a-Te0.35S0.3Ge0.25As0.1 by ML-DFT-r2SCAN (remark: a learned potential made the glass) -> ε_s 14.4
a-Si0.8Ta0.16B0.04Ox by ML-DFT-r2SCAN (remark: a learned potential made the glass) -> ε_s 4.99
a-Ge0.62Te0.25P0.13 by ML-DFT-r2SCAN (remark: a learned potential made the glass) -> ε_s 27.8
a-Hf0.63Ta0.31Zr0.06Ox by ML-DFT-r2SCAN (remark: a learned potential made the glass) -> ε_s 19.4
a-SiGeOx (Si:Ge = 69:31) by ML-DFT-r2SCAN (remark: a learned potential made the glass) -> ε_s 4.28
amorphous Ta65Mo22In13 oxide by ML-DFT-r2SCAN (remark: a learned potential made the glass) -> ε_s 17.3
a-Ge0.49Sb0.36Se0.15 by ML-DFT-r2SCAN (remark: a learned potential made the glass) -> ε_s 30.3
a-Hf0.41Ti0.26Al0.18Y0.15Ox by ML-DFT-r2SCAN (remark: a learned potential made the glass) -> ε_s 19.3
amorphous Ba57La43 oxide by ML-DFT-r2SCAN (remark: a learned potential made the glass) -> ε_s 19.9
amorphous aluminum germanium yttrium oxynitride (Al0.87Ge0.07Y0.06O0.9N0.423) by ML-DFT-r2SCAN (remark: a learned potential made the glass) -> ε_s 10.0
amorphous Mg61Si15La14Cu10 oxynitride with 45% N by ML-DFT-r2SCAN (remark: a learned potential made the glass) -> ε_s 14.2
amorphous H40Zr60 at 2.598 g/cm³ by ML-DFT-r2SCAN (remark: a learned potential made the glass) -> ε_s 17.1
a-W0.37Si0.23In0.2Zn0.2Ox by ML-DFT-r2SCAN (remark: a learned potential made the glass) -> ε_s 9.6
a-Al0.56Hf0.32Sc0.12Ox by ML-DFT-r2SCAN (remark: a learned potential made the glass) -> ε_s 13.3
amorphous hafnium aluminum silicon oxynitride (Hf0.7Al0.19Si0.11O0.762N0.762) by ML-DFT-r2SCAN (remark: a learned potential made the glass) -> ε_s 19.9
a-TiZrHfOx (Ti:Zr:Hf = 65:27:8) by ML-DFT-r2SCAN (remark: a learned potential made the glass) -> ε_s 27.8
a-Ti0.6Ta0.17Sn0.16Nb0.07Ox by ML-DFT-r2SCAN (remark: a learned potential made the glass) -> ε_s 24.1
amorphous Hf63Zr25La12 oxynitride with 26% N by ML-DFT-r2SCAN (remark: a learned potential made the glass) -> ε_s 24.0
amorphous Sb59Ta41 oxide by ML-DFT-r2SCAN (remark: a learned potential made the glass) -> ε_s 17.9
a-Hf0.88Sr0.08La0.04Ox by ML-DFT-r2SCAN (remark: a learned potential made the glass) -> ε_s 18.6
amorphous Zr67Lu33 oxynitride with 33% N by ML-DFT-r2SCAN (remark: a learned potential made the glass) -> ε_s 24.2
a-Bi0.8C0.08N0.07B0.05 (2.153 g/cm3) by ML-DFT-r2SCAN (remark: a learned potential made the glass) -> ε_s 27.1
amorphous hafnium silicon oxide (Si/(Hf+Si) = 0.1) by ML-DFT-r2SCAN (remark: a learned potential made the glass) -> ε_s 17.3
a-Se0.6Hf0.32S0.08 by ML-DFT-r2SCAN (remark: a learned potential made the glass) -> ε_s 17.8
a-B0.67Hf0.16Si0.09H0.08 (2.358 g/cm3) by ML-DFT-r2SCAN (remark: a learned potential made the glass) -> ε_s 18.6
amorphous Al77Mg14B9 oxynitride with 36% N by ML-DFT-r2SCAN (remark: a learned potential made the glass) -> ε_s 8.9
amorphous silicon niobium oxynitride (Si0.73Nb0.27O0.854N0.854) by ML-DFT-r2SCAN (remark: a learned potential made the glass) -> ε_s 10.3
amorphous Sb39Ge6Se42Te13 by ML-DFT-r2SCAN (remark: a learned potential made the glass) -> ε_s 30.5
a-Zr0.97Al0.03Ox by ML-DFT-r2SCAN (remark: a learned potential made the glass) -> ε_s 23.8
amorphous Si50Sr28Zr22 oxynitride with 60% N by ML-DFT-r2SCAN (remark: a learned potential made the glass) -> ε_s 13.6
a-Ta0.63Pb0.27Ti0.1Ox by ML-DFT-r2SCAN (remark: a learned potential made the glass) -> ε_s 21.2
amorphous B81Al19 oxynitride with 5% N by ML-DFT-r2SCAN (remark: a learned potential made the glass) -> ε_s 4.11